{"formula": "ZnTe(001) covered by ScSn2", "xc": "ML-DFT (r2SCAN)", "interface energy [J/m²]": -0.07}
{"formula": "Er3Si5 on AlGaN2(0001)", "xc": "ML-DFT (r2SCAN)", "interface energy [J/m²]": 0.18}
{"formula": "Si(110) covered by LaZn4", "xc": "ML-DFT (r2SCAN)", "interface energy [J/m²]": 0.58}
{"formula": "N-terminated diamond(001) covered by Pd2As", "xc": "ML-DFT (r2SCAN)", "interface energy [J/m²]": 4.07}
{"formula": "Ga2AsP(001) covered by Cu", "xc": "ML-DFT (r2SCAN)", "interface energy [J/m²]": 1.15}
{"formula": "Hf5Sn3 on c-BN(110)", "xc": "ML-DFT (r2SCAN)", "interface energy [J/m²]": 2.72}
{"formula": "Ga2AsP(001) covered by TiB", "xc": "ML-DFT (r2SCAN)", "interface energy [J/m²]": 0.98}
{"formula": "Ti5Sn3 on BeTe(110)", "xc": "ML-DFT (r2SCAN)", "interface energy [J/m²]": 0.44}
{"formula": "Er3Si5 on β-Ga2O3(001)", "xc": "ML-DFT (r2SCAN)", "interface energy [J/m²]": -2.85}
{"formula": "ZnTe(001) covered by YGa6", "xc": "ML-DFT (r2SCAN)", "interface energy [J/m²]": -0.11}
{"formula": "AlGaAs2(110) covered by MgB2", "xc": "ML-DFT (r2SCAN)", "interface energy [J/m²]": 0.86}
{"formula": "ZrB12 on InAlP2(110)", "xc": "ML-DFT (r2SCAN)", "interface energy [J/m²]": 1.50}
{"formula": "AlGaN2(0001) covered by Ta2Co", "xc": "ML-DFT (r2SCAN)", "interface energy [J/m²]": 1.03}
{"formula": "BeCu on ZnO(000-1)", "xc": "ML-DFT (r2SCAN)", "interface energy [J/m²]": -2.57}
{"formula": "Si(110) covered by Ag3Sn", "xc": "ML-DFT (r2SCAN)", "interface energy [J/m²]": 0.84}
{"formula": "Si(111) covered by NbSn2", "xc": "ML-DFT (r2SCAN)", "interface energy [J/m²]": 0.92}
{"formula": "InP(001) covered by OsO2", "xc": "ML-DFT (r2SCAN)", "interface energy [J/m²]": -1.60}
{"formula": "AlAs(001) covered by Mo8P5", "xc": "ML-DFT (r2SCAN)", "interface energy [J/m²]": 1.32}
{"formula": "InGaAs2(001) covered by ZrZn2", "xc": "ML-DFT (r2SCAN)", "interface energy [J/m²]": 0.04}
{"formula": "Ge(001) covered by TiSb", "xc": "ML-DFT (r2SCAN)", "interface energy [J/m²]": 0.68}
{"formula": "InGaP2(001) covered by HfSi2", "xc": "ML-DFT (r2SCAN)", "interface energy [J/m²]": -0.09}
{"formula": "W5Si3 on O-terminated diamond(111)", "xc": "ML-DFT (r2SCAN)", "interface energy [J/m²]": -3.84}
{"formula": "NiP on SiGe(110)", "xc": "ML-DFT (r2SCAN)", "interface energy [J/m²]": 1.06}
{"formula": "La5Si3 on CdTe(001)", "xc": "ML-DFT (r2SCAN)", "interface energy [J/m²]": -1.38}